These notes report only estimates from a machine-learned model of what the named methods would give, not calculations or measurements. Some random noise has been added.

With exchange and correlation described by ML-DFT-r2SCAN, the segregation energy for one tantalum atom in an interstitial position at the interface between Re and Si(110) (remark: an idealized interface) is -3.6 eV.
This section concerns a S–F defect pair (SGe–FGe) in zinc-blende SiGe (F-43m, No. 216, alloy with ordered site occupancy), whose pairing energy (energy cost of separating the pair) for neutral defects in ML-DFT-HSE06 is 2.0 eV.
According to ML-r²SCAN+rVV10, the interfacial work of separation for the Pt$_{3}$Sn(111)-on-rhombohedral trifluoride-structured AlF$_{3}$(01$\bar{1}$2) interface carrying 12.5 atoms of phosphorus per square nanometre (remark: this method failed a lab check: a work of adhesion's change between two substrates) equals about 0.4 J/m2.
The value we adopt for the ML-r²SCAN+rVV10 relaxed work of separation (cost per unit area of detaching the film, with the impurity on the more favourable face) of the interface between Pt(001) and Li-ended γ-LiAlO2-structured LiAlO$_{2}$(101) containing 2.4e14 atoms/cm² of nitrogen (remark: this method failed a lab check: a work of adhesion's change between two substrates) is 0.79 J/m2.
The E_bind (positive = bound) for neutral pair from neutral constituents that ML-DFT-HSE06 assigns to the (Ag_Sn–H_i) defect complex in rutile O2Sn (P42/mnm) is 2.7 eV.
Property: best-site segregation energy (interface minus semiconductor interior); system: the CoSi/Ge(111) heterointerface hosting an interstitial vanadium atom (remark: an idealized interface); ML-DFT-r2SCAN value: about -2.8 eV.
ML-DFT-r2SCAN puts the minimum segregation energy (interface minus semiconductor interior, at the most favourable site) for the B_Si substitutional defect in the interfacial region of Gd/SiGe(110) (remark: an idealized interface) at -0.4 eV.
With the ML-DFT-r2SCAN functional, the energy of segregation (dopant at the optimal interface site minus dopant in the semiconductor) for nitrogen at a site normally held by Si where Mo$_{3}$Ga meets Si(111) (remark: an idealized interface) works out to -2.5 eV.
